Estimates, from a fitted model

For each compound: ML-estimated atomic volume [Å³]; ML-estimated hardness [GPa]; ML-estimated formation enthalpy [eV/atom]; ML-estimated heat conductivity [W/(m K)]
SBiF5 is 15.9 1.44 -1.97 0.71
YbPRh is 16.6 6.5 -1.28 7.3
CoAlH8C4Cl4 is 13.9 1.50 -0.48 1.90
Pd0.04Au0.96 (space group Fm-3m) is 16.9 1.21 0.00 225
Li2Ti3Sb4O12 is 13.6 4.14 -2.32 1.50
Tl2LiScF6 is 14.8 1.70 -3.04 0.99
Nb3Br7 is 26 1.90 -1.11 1.66
FeI3 (space group C2/m) is 36 0.85 -0.30 1.09